Surrogate-model predictions

With ML-estimated r²SCAN+rVV10, we obtain for a ZrPtGe (001) [Pnma]/SrPd₂ (100) [Fd3̄m] junction a work of separation of 2.66 J/m².
With ML-estimated r²SCAN+rVV10, we obtain for C2/m CuAl(001) on P-43m Cu3TaTe4(110) (remark: this method failed a lab check: work of separation) a work of separation of 1.18 J/m².